Surrogate-model predictions

{"compound": "SiC", "space_group": "F-43m", "system": "In_Si-V_Si pair, q = 0, 3C", "method": "ML-HSE06", "migration energy [eV]": 6.2}
{"compound": "rhombohedral LaAlO3", "system": "interstitial Si atom in the +4 charge state", "method": "ML-predicted HSE06", "energy barrier for diffusion (excluding formation) [eV]": 2.16}
{"compound": "ZnTe", "space_group": "F-43m", "system": "Br migration by the vacancy mechanism, zinc-blende, on Te's site, paired with a vacancy of Te, charge -1", "method": "estimated r2SCAN", "diffusion barrier [eV]": 2.07}
{"compound": "Sc2O3", "system": "Mn_Sc-V_Sc pair in charge state +1, bixbyite", "method": "ML-r2SCAN", "hopping barrier for long-range diffusion [eV]": 2.82}
{"compound": "ZnO", "space_group": "P63mc", "system": "vacancy-mediated Se diffusion, wurtzite, on O's site, paired with a vacancy of O, charge 0", "method": "ML-estimated HSE06", "migration energy [eV]": 2.92}
{"compound": "C", "system": "substitutional Ca on the C sublattice diffusing with a C vacancy in charge state -2, diamond-cubic", "method": "estimated HSE06", "migration energy [eV]": 8.63}
{"compound": "tetragonal ZrO2", "system": "0 state of the Zn interstitial", "method": "ML-estimated HSE06", "rate-limiting migration barrier [eV]": 1.45}
{"compound": "GeO2", "space_group": "P3121", "system": "mobile interstitial Te with charge 0, α-quartz", "method": "surrogate r2SCAN", "rate-limiting migration barrier [eV]": 0.8}